| Formula | Space group | Method | High-frequency dielectric constant |
|---|---|---|---|
| hexagonal CrMoO<sub>6</sub> | P6/mmm | ML-HSE | 6.27 |
| tetragonal Zn<sub>3</sub>Re<sub>4</sub>O<sub>17</sub> | I-4m2 | ML-HSE | 2.82 |